Estimates for ideal, clean interfaces

[ML-r2SCAN+rVV10] hexagonal Pd2Si (10-10)/cubic Bi2Ru2O7 (111): work of separation (WoS) = 2.33 J/m²
[ML-r2SCAN+rVV10] rhombohedral LiPb (10-11)/tetragonal K2PdCl4 (001) (remark: this method failed a lab check: work of separation): work of separation (WoS) = 1.24 J/m²
[ML-r2SCAN+rVV10] I41md TaP(101) on R-3m LaCuO2(01-12) (remark: this method failed a lab check: work of separation): work of separation (WoS) = 1.58 J/m²
[ML-r2SCAN+rVV10] orthorhombic TaIrTe4 (001)/cubic Co (111): work of separation (WoS) = 1.43 J/m²